Estimates for ideal, clean interfaces

Sr₃As₄(110) (Fdd2) grown on PtP₂(100) (Pa-3) by ML-estimated r2SCAN+rVV10 → W_sep 1.28 J/m²
TaP(103) (I4₁md) grown on Dy(10-10) (P6₃/mmc) by ML-estimated r2SCAN+rVV10 → W_sep 3.09 J/m²
I4/mmm TiAl3(101) on I4/mmm NbGa3(112) by ML-estimated r2SCAN+rVV10 → W_sep 3.01 J/m²
P-3m1 MgBr2(0001) on Cmcm Ca3VN3(001) by ML-estimated r2SCAN+rVV10 → W_sep 0.37 J/m²
Fm-3m Pt(110) on Fd-3m ZrW2(110) by ML-estimated r2SCAN+rVV10 → W_sep 7.05 J/m²
Co₂MnGa(100) (Fm-3m) grown on LaRh(001) (Cmcm) by ML-estimated r2SCAN+rVV10 → W_sep 3.06 J/m²
Fd-3m HfW2(100) on P63/mmc Dy(10-10) by ML-estimated r2SCAN+rVV10 → W_sep 3.79 J/m²
YPt₂(111) (Fd-3m) grown on BeO(0001)B (P6₃mc) by ML-estimated r2SCAN+rVV10 (remark: this method failed a lab check: work of separation) → W_sep 2.91 J/m²
RbDyO₂(0001) (R-3m) grown on SrCaSn(100) (Pnma) by ML-estimated r2SCAN+rVV10 → W_sep 0.67 J/m²
Ti₃B₄(001) (Immm) grown on LaMg₂(110) (Fd-3m) by ML-estimated r2SCAN+rVV10 → W_sep 2.19 J/m²
AlB₂(10-11) (P6/mmm) grown on LaAlO₃(10-14) (R-3c) by ML-estimated r2SCAN+rVV10 (remark: this method failed a lab check: work of separation) → W_sep 1.61 J/m²
Mg(10-10) (P6₃/mmc) grown on SrF₂(111) (Fm-3m) by ML-estimated r2SCAN+rVV10 (remark: this method failed a lab check: work of separation) → W_sep 0.39 J/m²
Pm-3m ScRh3(111) on Fm-3m Ca(100) by ML-estimated r2SCAN+rVV10 → W_sep 2.32 J/m²
Fm-3m Pb(100) on Fm-3m Cu(111) by ML-estimated r2SCAN+rVV10 → W_sep 1.81 J/m²
Mo(110) (Im-3m) grown on YSi₂(001) (I4₁/amd) by ML-estimated r2SCAN+rVV10 → W_sep 3.98 J/m²
CsH(100) (Fm-3m) grown on NdPdBi(100) (F-43m) by ML-estimated r2SCAN+rVV10 → W_sep 0.66 J/m²
Mo₂N(001) (I4₁/amd) grown on RuO₂(110) (P4₂/mnm) by ML-estimated r2SCAN+rVV10 → W_sep 2.94 J/m²
NdOCl(001) (P4/nmm) grown on NaBr(110) (Fm-3m) by ML-estimated r2SCAN+rVV10 → W_sep 0.34 J/m²
Li(110) (Im-3m) grown on ZnS(110) (F-43m) by ML-estimated r2SCAN+rVV10 (remark: this method failed a lab check: work of separation) → W_sep 1.18 J/m²
LaGa₂(0001) (P6/mmm) grown on NbN(10-11) (P-6m2) by ML-estimated r2SCAN+rVV10 → W_sep 2.73 J/m²
Mo₅Si₃(100) (I4/mcm) grown on NbAu₂(10-10) (P6/mmm) by ML-estimated r2SCAN+rVV10 → W_sep 4.45 J/m²
NbTe₂(10-1) (C2/m) grown on Ca₂ZnN₂(001) (I4/mmm) by ML-estimated r2SCAN+rVV10 (remark: this method failed a lab check: work of separation) → W_sep 0.45 J/m²
BeAl₂O₄(100) with a Mo(110) overlayer by ML-estimated r2SCAN+rVV10 (remark: this method failed a lab check: a work of adhesion's change between two substrates) → W_sep 1.91 J/m²
Cu(111) (Fm-3m) grown on NaYS₂(0001) (R-3m) by ML-estimated r2SCAN+rVV10 (remark: this method failed a lab check: work of separation) → W_sep 0.42 J/m²
W₂B(211) (I4/mcm) grown on CaSe(100) (Fm-3m) by ML-estimated r2SCAN+rVV10 (remark: this method failed a lab check: work of separation) → W_sep 1.37 J/m²
Ir(111) (Fm-3m) grown on AgCd₂GaS₄(100) (Pmn2₁) by ML-estimated r2SCAN+rVV10 (remark: this method failed a lab check: work of separation) → W_sep 1.79 J/m²
LaMg₃(100) (Fm-3m) grown on NdCd(100) (Pm-3m) by ML-estimated r2SCAN+rVV10 → W_sep 2.35 J/m²
HgCdTe₂(001) (P-4m2) [zincblende (100)] grown on Ba₂ZrO₄(001) (I4/mmm) by ML-estimated r2SCAN+rVV10 → W_sep 0.41 J/m²
Co(110) (Fm-3m) grown on LaSeF(10-10) (P6₃/mmc) by ML-estimated r2SCAN+rVV10 (remark: this method failed a lab check: work of separation) → W_sep 0.48 J/m²
I4/mcm Mo5Ge3(110) on I4/mmm SrO2(001) by ML-estimated r2SCAN+rVV10 (remark: this method failed a lab check: work of separation) → W_sep 2.98 J/m²
BaZnF₄(110) (Cmc2₁) grown on HfO₂(001) (P4₂/nmc) by ML-estimated r2SCAN+rVV10 → W_sep 1.29 J/m²
Cd(0001) (P6₃/mmc) grown on CsICl₂(01-12) (R-3m) by ML-estimated r2SCAN+rVV10 (remark: this method failed a lab check: work of separation) → W_sep 0.27 J/m²